The following values are all machine-learning estimates of the named functional's results, rather than calculations or measurements. Some random noise has been added.

The predicted binding energy (neutral pair relative to its separate neutral parts, positive if bound) for the first-neighbour pair formed by As substituting for O and a single O vacancy in wurtzite BeO, using estimated HSE06, is 3.7 eV.
The pair binding energy obtained with estimated HSE06 for the Fe_Ga substitutional defect as a nearest neighbour of P at a site normally held by As in GaAs (remark: all defects neutral) is 0.30 eV.
In the estimated HSE06 description of the Bi-on-Cu substitution with a vacancy left by a missing O atom as its nearest neighbour in Cu2O, the pair stabilization energy (energy saved by combining two neutral defects into a neutral complex) is about 1.69 eV.
Within the estimated HSE06 approximation, the binding energy (energy released when two neutral defects form a neutral pair) for a defect pair in polar orthorhombic HfO2 with Ta substituting for Hf next to an extra Na atom between lattice sites takes the value 0.7 eV.
Q: What is the estimated HSE06 binding energy for the nearest-neighbour pair of an interstitial Mn atom and substitutional Te on the Se site in bulk 2H-WSe2 (remark: all defects neutral)? A: 0.10 eV.
The pair binding strength (energy by which the neutral pair lies below its separate neutral constituents) for the Mn_Al substitutional defect as a nearest neighbour of the Si-on-Al substitution in AlN, according to estimated HSE06, is 0.91 eV.
The estimated HSE06 data give the pairing energy (isolated neutral defects minus neutral pair, positive if bound) for Cu at a site normally held by Be as a nearest neighbour of Nb on the Be sublattice in wurtzite BeO as 6.89 eV.
